crystal; symmetry; functional; surface energy σ [J/m2]
tetragonal CuBe2InLa4(112) surface; I-42m, #121; ML-r2SCAN+rVV10; 0.98